These calculated values have been blurred a little, so none is exact

## diamond-cubic Ge (Fd-3m), S on Ge's site next to a vacancy of Ge
approximate HSE06 results
fixed-charge binding energy for S_Ge(+2) + v_Ge(-1) → S_Ge–v_Ge(+1): 1.72 eV